A machine-learned model estimated all of the following values to approximate the stated functional; they are not calculations or measurements. Some random noise has been added.

Estimated interfacial dopant segregation energy for the Sn_Si substitutional defect at an interface site in the WNi<sub>4</sub>/Si(111) stack (remark: an idealized interface) (estimated r²SCAN): about -0.5 eV.
The short answer is that the estimated HSE incremental binding energy (separate cluster and interstitial minus the combined complex, all neutral) for the Sb4V cluster in diamond-cubic Ge (Fd-3m) after capturing one C atom in an interstitial position is 1.10 eV.
Property: complex binding energy (positive if bound) for neutral defects; system: the Ti_Zn-Zr_Zn complex in cubic SZn; estimated HSE value: 0.9 eV.
If estimated HSE is used for an Au interstitial defect complexed with a Fe interstitial defect in c-boron nitride, the resulting pairing energy (neutral pair from neutral constituents, isolated defects minus complex) is 3.4 eV.
The estimated HSE value of the binding energy of the complex (neutral pair from neutral constituents, > 0 is attractive) for interstitial Ta next to interstitial W in ZnTe (F-43m) is 1.9 eV.
Result for one Ti atom in an interstitial position at the Sc<sub>3</sub>Si<sub>5</sub> (AlB2 type with ordered vacancies)/Si(100) interface (remark: an idealized interface), estimated r²SCAN level, segregation energy (best interface site versus semiconductor bulk, negative values favour pile-up): -1.42 eV.
For the Li(110)/Mo<sub>2</sub>C(111) (ζ-Fe2N structure) interface after the addition of 3.1 atoms/nm² of Ti (remark: not checked against measurements), the work of separation expected from estimated r²SCAN is 2.01 J m-2.
